Estimates, from a fitted model

# ML-estimated thermal conductivity [W/m·K]; ML-estimated highest optical phonon frequency [cm⁻¹]; ML-estimated formation enthalpy [eV/atom]; ML-estimated Debye temperature [K]; ML-estimated modulus of compression [GPa]
K2Sn2Se5 = 0.79 250 -0.81 154 17
orthorhombic ZnSn intermetallic (Pbca) = 40.8 170 -0.02 226 53
Nd2Cu6P6SO23 = 1.45 1200 -2.21 393 69
lithium chlorate = 1.71 1000 -0.78 352 27
Zr3GaSn3Pd3 intermetallic = 4.98 250 -0.80 290 130
EuTmSiO5 = 3.72 950 -3.62 409 130
CaRu4Sb12 = 2.21 240 -0.32 269 100
neodymium lanthanum zirconium oxide (Nd1.88La0.12Zr2O7) = 1.80 760 -3.82 509 170